Properties predicted by machine learning for real and hypothetical materials.

ML-r2SCAN+rVV10 with HSE06 band edges run on I4/mmm Ba2HfS4(001) on P2/c ZnWO4(010) finished: VBO (Ba2HfS4 − ZnWO4) = 2.20 eV
ML-r2SCAN+rVV10 with HSE06 band edges run on arsenic telluride (001) [C2/m]/4H silicon carbide (0001)A interface finished: VBO (As2Te3 − SiC) = 1.51 eV
ML-r2SCAN+rVV10 with HSE06 band edges run on BBO(11-20) [R3c]/Cu2CdSnTe4(101) [I-42m] interface finished: VBO (BaB2O4 − Cu2CdSnTe4) = -3.26 eV
ML-r2SCAN+rVV10 with HSE06 band edges run on CdZnTe2(100) [P-4m2] [zincblende (110)]/gallium oxide (0001) [R-3c] interface finished: VBO (CdZnTe2 − Ga2O3) = 2.49 eV